Estimates for ideal, clean interfaces

ML-r2SCAN+rVV10 run on CuAu (101)/Ni2B (112) (remark: this method has passed no lab check, and failed one on pairs that react) finished: work of interfacial separation per unit area = 2.99 J/m2
ML-r2SCAN+rVV10 run on film of TmMg (100) [Pm-3m] on V6Si5 (010) [Ibam] finished: interface separation energy = 3.36 J/m2
ML-r2SCAN+rVV10 run on film of TiAl3 (112) [I4/mmm] on BiGaO3 (010) [Pcca] (remark: this method failed a lab check: work of separation) finished: interface separation energy = 0.64 J/m2
ML-r2SCAN+rVV10 run on Pm-3n Mo3Ge(111) on Fm-3m Cu(100) finished: interface separation energy = 3.46 J/m2
ML-r2SCAN+rVV10 run on film of W2C (010) [Pbcn] on ScAl3 (111) [Pm-3m] finished: interface separation energy = 4.07 J/m2
ML-r2SCAN+rVV10 run on I4/m Nb5Te4(110) on Pnma IrGe(011) finished: interface separation energy = 1.25 J/m2
ML-r2SCAN+rVV10 run on film of TaTe2 (20-1) [C2/m] on Ti3B4 (001) [Immm] finished: interface separation energy = 1.67 J/m2
ML-r2SCAN+rVV10 run on film of ThN (100) [Fm-3m] on MoO2 (001) [P42/mnm] finished: interface separation energy = 3.65 J/m2